None of the values below was calculated or measured; each is a machine-learned estimate of what the named method would yield. Some random noise has been added.

The ML-HSE06 data give the pair binding strength (energy by which the neutral pair lies below its separate neutral constituents) for a single Ga vacancy in zinc-blende GaAs after capturing interstitial Cl as 2.0 eV.
The ML-HSE06 binding energy for the first-neighbour pair formed by a substitutional In atom and the Ru_Si substitutional defect in Si (remark: all defects neutral) is -0.1 eV.
The ML-HSE06 prediction for the pair binding strength (energy by which the neutral pair lies below its separate neutral constituents) of the vanadium interstitial with Cr substituting for Ge as its nearest neighbour in quartz-type GeO2 is 4.3 eV.
Based on ML-r2SCAN, the segregation energy (negative when the best interface site is more stable than a site inside the semiconductor) for a substitutional S atom at the interface of ZrC on Si(110) (remark: an idealized interface) is estimated at about -2.9 eV.
For a system consisting of Co at an interstitial site adjacent to Cl at an interstitial site in silicon, the ML-HSE06 pairing energy (isolated neutral defects minus neutral pair, positive if bound) is about 0.8 eV.
In this work, the interface segregation energy (lowest-energy interface site minus semiconductor bulk site) for interstitial vanadium at the Si(111) face beneath a layer of CaAl2 (remark: an idealized interface) at the ML-r2SCAN level is -0.93 eV.
What does ML-HSE06 give for the pair binding energy (neutral charge states, negative if unbound) of the defect formed when the Te vacancy captures interstitial Cl in ZnTe (F-43m)? about 4.9 eV.
